Surrogate-model predictions for materials that may not exist (not calculations):

ML-r2SCAN run on Ag2CuVO4 (Pmn21) finished: low-frequency dielectric constant = 12.9
ML-r²SCAN+U and HSE06 run on GeCr2TiO6 (R3) finished: low-frequency dielectric constant = 20.1
ML-r²SCAN+U and HSE06 run on CrHfSnO6 (P-31c) finished: low-frequency dielectric constant = 26.5
ML-r2SCAN run on Ga4Ge3O12 (Cc) finished: low-frequency dielectric constant = 11.6
ML-r2SCAN run on Y8Sc23VO48 (P2) finished: low-frequency dielectric constant = 16.5
ML-r²SCAN and HSE06 run on La2AlRhO6 (Pmc21) finished: low-frequency dielectric constant = 20.7
ML-r²SCANh run on Zn2Ge2AsN3 (C2) finished: low-frequency dielectric constant = 11.0
ML-PBEsol run on C10H6O4 (P21/c) finished: low-frequency dielectric constant = 4.78
ML-r²SCAN and r²SCAN+rVV10 run on K2Bi2TeS6 (P21/m) finished: low-frequency dielectric constant = 33.8
ML-r2SCAN run on Sr32PrTm3Se37 (P21) finished: low-frequency dielectric constant = 12.1
ML-r2SCAN run on Sc2Se2S (Immm) finished: low-frequency dielectric constant = 21.3
ML-r²SCAN and r²SCAN+rVV10 run on ScInWO6 (Pbcn) finished: low-frequency dielectric constant = 25.2
ML-r²SCANh run on Fr2CdSiTe2Se2 (Fmm2) finished: low-frequency dielectric constant = 8.1
ML-r2SCAN run on Al2GeO5 (Cmcm) finished: low-frequency dielectric constant = 11.7
ML-r2SCAN run on Ca4Mg8Te3S9 (R-3) finished: low-frequency dielectric constant = 12.9
ML-r²SCAN and HSE06 run on Ac(SeO4)(OH) (P21/c) finished: low-frequency dielectric constant = 9.1
ML-r2SCAN run on LaYZn2As2O2 (P4mm) finished: low-frequency dielectric constant = 25.5
ML-r²SCAN+U and HSE06 run on ZnVAs2O7 (P21/c) finished: low-frequency dielectric constant = 9.2
ML-r2SCAN run on Sr3WO5Cl2 (Cmcm) finished: low-frequency dielectric constant = 9.9
ML-HSEsol run on Na2HgSiTe4 (I-4) finished: low-frequency dielectric constant = 11.0
ML-r²SCAN+U and HSE06 run on La4MgMo2O12 (P-1) finished: low-frequency dielectric constant = 27.1
ML-r2SCAN run on CuAuO3 (Pbcm) finished: low-frequency dielectric constant = 11.3
ML-r2SCAN run on CaCd2P2 (P-3m1) finished: low-frequency dielectric constant = 20.1
ML-r²SCAN and r²SCAN+rVV10 run on CrHgMo3As2Se6 (R3) finished: low-frequency dielectric constant = 16.4